Surrogate-model predictions for known or invented materials.

- YRhZn [Cmcm, orthorhombic], (001)-oriented surface: ML-r2SCAN meta-GGA surface energy 1.41 J/m^2
- monolayer GaTe on IrTe2: ML-r²SCAN+rVV10 with HSE06 band edges (remark: this method failed a lab check) n-type Schottky barrier height 1.06 eV